face-centered cubic rhodium, Cr in dilute solid solution by ML-r²SCAN => solution energy referenced to the solute's elemental chemical potential -0.57 eV
Au (space group Fm-3m), dilute In solute by ML-r²SCAN => solution energy referenced to the solute's elemental chemical potential -0.61 eV